Values estimated by a neural network for real and hypothetical materials (not first-principles results).

## CuScTeSe [I212121]
ML-r²SCAN results
remark: without LO-TO splitting
highest-frequency Γ mode without LO–TO splitting: 258 cm⁻¹

## Cs2 Hf4 K4 O29 P6 Rh1 [C2/m]
ML-r²SCAN results
low-frequency dielectric constant: 10.2